Estimated by a model fitted to DFT

Q: What does estimated r2SCAN+rVV10 give for a cubic YB12 (100)/rhombohedral CaCN2 (01-12) junction (remark: this method failed a lab check: work of separation)?
A: The interface separation energy is 1 J m⁻².